compound; space group; system; theory; remark; transition level above valence band (+1/0) [eV]
Rb2Th2S5; Cmce; interstitial Rb; ML-HSE; further charges may be stable; 2.14
Cu2MgSiSe2S2; Fmm2; Mn_{Mg}; ML-HSE; further charges may be stable; 0.01
Hf2ZrO6 (hafnium zirconium oxide); P2_1/c; La_{Hf}; ML-r2SCAN with HSE06 band edges; further charges may be stable; 0.54
scheelite-type potassium periodate; -; Sr_{K}; ML-DD-RSH-CAM; further charges may be stable; 5.89